To the reader: each result here is what a machine-learned model estimates the named functional would give, not a calculation or measurement. Some random noise has been added.

For reference, the estimated r²SCAN+rVV10 impurity-modified work of separation for Pt (001) deposited over 8.4 Zr atoms per square nanometre on ZnO (10-10) (remark: this method failed a lab check: a work of adhesion's change between two substrates) is 2.4 J/m².
The estimated r2SCAN value of the relaxed interfacial work of separation for Cu (111) on B-terminated Mo2B (001) with 12.3 S atoms per square nanometre where the two meet (remark: not checked against measurements) is 1.3 J/m².
Going by estimated r2SCAN, the interfacial work of separation for the Cu (001)/Sb2O3 (100) junction incorporating Cl impurities at 6.0e14 cm⁻² (remark: not checked against measurements) should be 0.3 J/m².
In estimated r2SCAN, the relaxed work of separation associated with an overlayer of Re (0001) on ZnO (10-10) with F at a dose of 7.0e14 cm^-2 at the buried interface (remark: not checked against measurements) is 0.8 J/m².
If you need the interfacial work of separation for the Mo (110)/Mo-terminated Mo2B (001) junction incorporating 1.3e15 Mn atoms per square centimetre (remark: this method has passed no lab check, and failed one on pairs that react), estimated r²SCAN+rVV10 gives 6.1 J/m².
Applied to Sn (100) deposited over O at 12.8 atoms per nm² on Li2O (111) (remark: not checked against measurements), estimated r2SCAN gives the relaxed work of adhesion as about 0.0 J/m².
Estimated r²SCAN+rVV10 predicts the relaxed film-substrate work of separation for Nb (110) deposited over 0.56 ML of S on MgO (001) (remark: this method failed a lab check: a work of adhesion's change between two substrates) to be about 0.72 J/m².
Estimated r²SCAN+rVV10 predicts the work of separation after relaxation for Ta (110) on C-terminated Ti3AlC (111) with a sheet density of 2.8e14 Cl atoms per cm² between them (remark: this method has passed no lab check, and failed one on pairs that react) to be 3.38 J/m².
The predicted relaxed interfacial work of separation for the Ir (111)/Al-terminated Ti3AlC2 (0001) junction incorporating 10.5 Mn atoms per square nanometre (remark: this method has passed no lab check, and failed one on pairs that react), using estimated r²SCAN+rVV10, is 4.48 J/m².
For TiN (001) in contact with tungsten carbide-type TaN (10-10) across an interface containing an amount of N equivalent to 1/3 ML (remark: not checked against measurements), the work of separation (relaxed, with the impurity staying on whichever surface gives the lower energy) expected from estimated r2SCAN is about 0.2 J/m².
The estimated r2SCAN relaxed work of separation (cost per unit area of detaching the film, with the impurity on the more favourable face) for TiAl (101)/polar orthorhombic hafnia-type HfO2 (210) with 2.6e14 H atoms per square centimetre between film and substrate (remark: not checked against measurements) is 1.4 J/m².
The entry for NiSi2 (110) covered first with an amount of Cl equivalent to 3/4 ML and then with V (110) (remark: this method has passed no lab check, and failed one on pairs that react) records the estimated r²SCAN+rVV10 relaxed adhesion energy (work per area to split the interface, minimized over which surface keeps the impurity) as 0.55 J/m².
For a system consisting of the interface between Ag (001) and Mo2C (111) containing 1.00 ML of H (remark: this method has passed no lab check, and failed one on pairs that react), the estimated r²SCAN+rVV10 impurity-modified work of separation is 1.59 J/m².
If you need the impurity-modified work of separation for Pt (111) deposited over 4.3 atoms of H per square nanometre on La2O3 (0001) (remark: not checked against measurements), estimated r2SCAN gives 0.75 J/m².
Within the estimated r²SCAN+rVV10 approximation, the interfacial work of separation (both surfaces relaxed, impurity retained by the one that binds it more strongly) for Sn (100) on Mo2B (101) with N impurities at 1.1e15 cm⁻² trapped beneath the film (remark: this method has passed no lab check, and failed one on pairs that react) takes the value about 1.2 J/m².
Estimated r2SCAN puts the relaxed separation work for the interface between RuAl (110) and WB (112) containing 1.3e15 H atoms per square centimetre (remark: not checked against measurements) at 2.3 J/m².
